ML-r2SCAN+U predicts that NaNbCrO6 (space group P-1) has an elastic constant C66 of 27.8 GPa. ML-r²SCAN gives Cu2ZnSiTeSe3 (space group Cm) an elastic constant C66 of 20.0 GPa. ML-r2SCAN+U predicts that AlVCO6 (space group P42nm) has an elastic constant C66 of 191.7 GPa. ML-r2SCAN+rVV10 predicts that monoclinic MoTaTe4 (space group C2/m) has an elastic constant C66 of 21.0 GPa. ML-r²SCAN predicts that Sc2AsB (space group Pnma) has an elastic constant C66 of 79.4 GPa. ML-r²SCAN predicts that monoclinic AgCa2La2Pd2 (space group P21/m) has an elastic constant C66 of 17.2 GPa. ML-r²SCAN gives tetragonal Ir2ScSi2 (space group P4/mbm) an elastic constant C66 of 102.7 GPa. ML-r²SCAN gives orthorhombic AgCaRh2 (space group Cmcm) an elastic constant C66 of 35.3 GPa. ML-r2SCAN+rVV10 gives tetragonal AgIn5Te8 (space group P-42m) an elastic constant C66 of 24.1 GPa. ML-r²SCAN predicts that Lu5Cd5O13 (space group P2/m) has an elastic constant C66 of 53.0 GPa. ML-r²SCAN predicts that monoclinic Au21Ge6PdZn2 (space group Cm) has an elastic constant C66 of 18.9 GPa. ML-r²SCAN predicts that MgZnSe2 (space group Pmc21) has an elastic constant C66 of 18.5 GPa. ML-r2SCAN+U gives monoclinic Mn3O8V2 (space group P21/c) an elastic constant C66 of 37.7 GPa. ML-r²SCAN gives orthorhombic IrPd5Si3Sr (space group Pmmm) an elastic constant C66 of 68.5 GPa. ML-r²SCAN gives Gd9Te2 (space group Cmc21) an elastic constant C66 of 29.4 GPa. ML-r²SCAN gives YInAuO2 (space group P2/c) an elastic constant C66 of 33.1 GPa.